Estimated by a model fitted to DFT

According to ML-estimated r2SCAN+rVV10, loellingite iron diarsenide (101) on trigonal SrMg2N2(0001) has an ideal work of separation (W_sep) of 1.28 J m-2.
At the ML-estimated r2SCAN+rVV10 level, tetragonal Hf3Si2(110) on half-Heusler ZrCoBi(110) (remark: this method failed a lab check: work of separation) shows an ideal work of separation (W_sep) of 3.21 J m-2.
According to ML-estimated r2SCAN+rVV10, Zn(0001) on PtCoO2(01−12) (delafossite structure) (remark: this method has passed no lab check, and failed one on pairs that react) has a separation work of 1.49 J m-2.
According to ML-estimated r2SCAN+rVV10, tetragonal Nb4N5(100) on body-centered tetragonal indium(001) has an ideal work of separation (W_sep) of 1.29 J m-2.